Estimates for ideal, clean interfaces

According to surrogate r²SCAN+rVV10, CoPt(001)/ScSb(100) has a work of separation of 2.82 J/m². At the surrogate r²SCAN+rVV10 level, Sn(100) in contact with ZnO(11−20) (remark: this method failed a lab check: a work of adhesion's change between two substrates) shows a work of separation of 0.88 J/m². According to surrogate r²SCAN+rVV10, VTc(100)/Ta4N5(100) has a work of separation of 4.07 J/m². According to surrogate r²SCAN+rVV10, cubic CdSe(110)/Cs2PtCl6(110) has a work of separation of 0.19 J/m². At the surrogate r²SCAN+rVV10 level, IrGe4(10-10)/MoP2(010) shows a work of separation of 1.6 J/m². According to surrogate r²SCAN+rVV10, I4/mcm Zr2Si(001) on Fm-3m TiN(100) has a work of separation of 3.25 J/m². At the surrogate r²SCAN+rVV10 level, Pa-3 PtP2(100) on Amm2 BaTiO3(100) shows a work of separation of 1.26 J/m². At the surrogate r²SCAN+rVV10 level, Fm-3m PtSn2(110) on Pm-3m Sr3BiN(110) (remark: this method failed a lab check: work of separation) shows a work of separation of 0.9 J/m². At the surrogate r²SCAN+rVV10 level, Hf(10-10)/LuNiSb(100) (remark: this method failed a lab check: work of separation) shows a work of separation of 2.72 J/m². According to surrogate r²SCAN+rVV10, Pbam Ru5Si3(100) on R-3 Y6WO12(11-20) (remark: this method failed a lab check: work of separation) has a work of separation of 1.81 J/m². At the surrogate r²SCAN+rVV10 level, RuO2(100)/MgSb2O6(001) (remark: this method failed a lab check: work of separation) shows a work of separation of 1.42 J/m². According to surrogate r²SCAN+rVV10, Nb4O5(100)/Co2MnAl(110) has a work of separation of 3.37 J/m². At the surrogate r²SCAN+rVV10 level, Fm-3m ThN(111) on P21/c MoO2(100) shows a work of separation of 3.24 J/m². According to surrogate r²SCAN+rVV10, GdSb(100)/Li(111) has a work of separation of 1.69 J/m². According to surrogate r²SCAN+rVV10, Cr5B3(001)/HfGe2(001) has a work of separation of 4.25 J/m². At the surrogate r²SCAN+rVV10 level, Mo(110) in contact with YSi(010) (remark: this method has passed no lab check, and failed one on pairs that react) shows a work of separation of 2.84 J/m². According to surrogate r²SCAN+rVV10, Pbcn Mo2C(101) on P-3m1 BaMg2As2(0001) (remark: this method failed a lab check: work of separation) has a work of separation of 1.92 J/m². At the surrogate r²SCAN+rVV10 level, Th(100)/BaO(100) (remark: this method failed a lab check: work of separation) shows a work of separation of 0.99 J/m². According to surrogate r²SCAN+rVV10, Mo2C(101)/Ir(100) has a work of separation of 5.23 J/m². According to surrogate r²SCAN+rVV10, I4/mmm Mn2Au(001) on Pm-3m TiRu(110) has a work of separation of 3.97 J/m². At the surrogate r²SCAN+rVV10 level, Au(111)/LaSe(100) shows a work of separation of 1.97 J/m². At the surrogate r²SCAN+rVV10 level, TiAl(101) on Si-ended Ti3SiC2(0001) (312 MAX structure) (remark: this method has passed no lab check, and failed one on pairs that react) shows a work of separation of 3.85 J/m². According to surrogate r²SCAN+rVV10, HfB2(11-20)/TaAs(103) has a work of separation of 2.53 J/m². According to surrogate r²SCAN+rVV10, Bi(01-15)/PtSb(10-11) has a work of separation of 1.25 J/m². According to surrogate r²SCAN+rVV10, cubic NbN(100)/Fe2B(211) has a work of separation of 2.58 J/m². At the surrogate r²SCAN+rVV10 level, HfB12(110)/YPt3(110) shows a work of separation of 5.21 J/m². According to surrogate r²SCAN+rVV10, P63/mmc NbSe2(0001) on Pnma Ni2Si(100) has a work of separation of 1.7 J/m². According to surrogate r²SCAN+rVV10, IrO2(110)/Al(110) has a work of separation of 3.62 J/m². At the surrogate r²SCAN+rVV10 level, Pm-3m TiRu(110) on Pn-3m Cu2O(110) (remark: this method failed a lab check: work of separation) shows a work of separation of 3.14 J/m². At the surrogate r²SCAN+rVV10 level, ilmenite-type CaSnO3(01-12)/ScF3(100) shows a work of separation of 1.51 J/m². At the surrogate r²SCAN+rVV10 level, TbZn(110)/Cu(100) shows a work of separation of 2.77 J/m². According to surrogate r²SCAN+rVV10, Fm-3m Cu(111) on F-43m ZnS(111)A (remark: this method failed a lab check: work of separation) has a work of separation of 1.19 J/m².